Q: What does ML-GW (G0W0@r²SCAN) give for KHoS₂ [R-3m] (remark: 4f levels left out)?
A: The estimated energy gap is 4.10 eV.

Q: What does an ML model of an optimally tuned hybrid with spin-orbit coupling give for RbAgZrS₃ [P2₁/m]?
A: The estimated energy gap is 2.09 eV.

Task: estimate the ML-HSE06 result for Ag₂NbO₃ [P-3].
Answer: estimated energy gap 0.00 eV

Q: What does ML-HSE06 give for Ba₂TiGeO₆ [Fm-3m]?
A: The estimated energy gap is 4.02 eV.

Task: estimate the ML-HSE06 result for Cs₂AuI [R-3m].
Answer: estimated energy gap 3.76 eV

Q: What does ML-HSE06 give for CuCdZrO₄ [Pnma]?
A: The estimated energy gap is 3.41 eV.

Task: estimate the ML-HSE06 result for Rb₃NaMg₂Si₂O₈ [C2].
Answer: estimated energy gap 5.53 eV

Q: What does ML-HSE06 give for Rb2LiTl3Cl6 [C2/m]?
A: The estimated energy gap is 4.21 eV.

Task: estimate the ML-HSE06 result for H₂₄C₃₅N₂Cl₂O₈ [P-4m2].
Answer: estimated energy gap 3.09 eV

Task: estimate the ML-HSE06 result for AgSb₃O₈ [P2₁/c].
Answer: estimated energy gap 1.39 eV

Q: What does ML-HSE06 give for Cu₂ZnGeTeS₃ [P-4]?
A: The estimated energy gap is 1.30 eV.

Task: estimate the ML-HSE06 result for Zn₃GaInSe₆ [R3].
Answer: estimated energy gap 2.12 eV

Q: What does ML-GW (G0W0@HSE06) give for RbGa₂Br₃ [Cmcm]?
A: The estimated energy gap is 3.48 eV.

Task: estimate the ML-DD-r²SCANH with spin-orbit coupling result for Nb₄Cu₆Ni₃O₁₉ [Immm].
Answer: estimated energy gap 2.38 eV

Q: What does ML-HSE06 give for LaZnB₅O₁₀ [P2₁/c]?
A: The estimated energy gap is 7.13 eV.

Q: What does ML-GW (G0W0@r²SCAN) give for Bi₄TeS₂O₃ [Aem2]?
A: The estimated energy gap is 1.16 eV.

Q: What does ML-HSE06 give for IrBiAs [Aem2]?
A: The estimated energy gap is 0.04 eV.

Task: estimate the ML-HSE06 result for Li₃AlTe₃ [Imm2].
Answer: estimated energy gap 2.59 eV

Q: What does ML-HSEsol give for Mg₈Si₇CAs₁₆ [I-4]?
A: The estimated energy gap is 1.68 eV.

Q: What does ML-HSE06 give for InZrSbO₆ [P-31c]?
A: The estimated energy gap is 4.24 eV.

Task: estimate the ML-HSE06 result for MnP₅S₆O₉ [P2₁/m].
Answer: estimated energy gap 3.24 eV

Task: estimate the ML-HSE06 result for SrBiGaS₄ [C2/m].
Answer: estimated energy gap 2.58 eV

Q: What does ML-GW (G0W0@HSE06) give for CsScCoI6 [F-43m]?
A: The estimated energy gap is 3.31 eV.

Q: What does ML-HSE06 give for K₂BiO₃ [C2/m]?
A: The estimated energy gap is 1.21 eV.

Q: What does ML-HSE06 give for Cs4Hg3ZnGa4Te12 [C2/c]?
A: The estimated energy gap is 1.74 eV.

Q: What does ML-GW (G0W0@r²SCAN) give for CaMoO₄ [P2/c]?
A: The estimated energy gap is 4.70 eV.

Task: estimate the ML-HSE06 result for Dy₃PS₂ [P-3m1] (remark: 4f levels left out).
Answer: estimated energy gap 0.00 eV

Task: estimate the ML-HSE06 result for Na₃CuTa₂Nb₂O₁₂ [P4₂/n].
Answer: estimated energy gap 1.43 eV

Task: estimate the ML-HSE06 result for Cs₃InP₂ [Ibam].
Answer: estimated energy gap 1.46 eV

Task: estimate the ML-DD-RSH-CAM with spin-orbit coupling result for BaGa₂As₂ [P2₁/c].
Answer: estimated energy gap 1.66 eV

Task: estimate the ML-HSE06 result for ErH₃ [P6₃/mmc] (remark: 4f levels left out).
Answer: estimated energy gap 0.20 eV

Task: estimate the ML-HSE06 result for Li8MgCd2Sn4HgS16 [P-1].
Answer: estimated energy gap 2.97 eV